The numbers that follow are not calculations or measurements: all are machine-learned estimates of what the specified method would give. Some random noise has been added.

ML-estimated hybrid DFT (HSE06) predicts the binding energy (positive if they attract) (between neutral defects) for a N_O-Scᵢ pair in rhombohedral perovskite lanthanum aluminate to be 4.7 eV.
What does ML-estimated hybrid DFT (HSE06) give for the binding energy Eb (> 0 is attractive) for neutral defects of the (Sb(O) + B(i)) complex in rutile GeO2? 0.3 eV.
The binding energy (positive if they attract) (between neutral defects) for the Te_P-S_P associate in 3C-gallium phosphide, according to ML-estimated hybrid DFT (HSE06), is 0.3 eV.
Applied to Sc_i–Ba_W in 2H-tungsten disulfide (P6_3/mmc), ML-estimated hybrid DFT (HSE06) gives the binding energy E_b (neutral pair from neutral constituents, positive if bound) as 1.9 eV.
With ML-estimated hybrid DFT (HSE06), the pairing energy (neutral defects, energy cost of separating the pair) for the H-H pair (H_O–H_i) in anatase TiO2 is about 1.5 eV.
In the case of a pair made of a magnesium vacancy and gold replacing magnesium in rock-salt MgO, the association energy for neutral defects (positive = bound) from ML-estimated hybrid DFT (HSE06) is -0.1 eV.
Within ML-estimated hybrid DFT (HSE06), the binding energy (positive if they attract) (between neutral defects) for the La-Pt pair (La_Ti–Ptᵢ) in tetragonal strontium titanate (No. 140) comes to 3.0 eV.
Based on ML-estimated hybrid DFT (HSE06), the binding energy E_b for neutral defects (energy released on pairing) for the (O_i + Na_i) complex in cassiterite (SnO2) is estimated at about 1.4 eV.
For the pairing energy (> 0 is attractive) for neutral defects of Br_Te-Al_Cd in CdTe, ML-estimated hybrid DFT (HSE06) yields about -0.1 eV.
For the complex binding energy (neutral pair from neutral constituents, positive = bound) of the hydrogen-tungsten pair (H_O–W_i) in alpha-Al2O3 (R-3c), ML-estimated hybrid DFT (HSE06) yields 3.6 eV.
This section concerns a silicon–cadmium defect pair (Si_N–Cd_Al) in 2H-AlN, whose association energy (positive if bound) for neutral pair from neutral constituents in ML-estimated hybrid DFT (HSE06) is 2.01 eV.
ML-estimated hybrid DFT (HSE06) binding energy (positive if they attract) (between neutral defects) for a vanadium dopant on a Sc site adjacent to a S dopant on an O site in C-type scandia: 0.2 eV.
